# Values estimated by a neural network for known or invented materials (not first-principles results)

Calculations on a-Si0.66C0.34 (density 2.722 g/cm³) with ML-r2SCAN+rVV10 (remark: a learned potential made the glass) yield a modulus of elasticity of 207 GPa.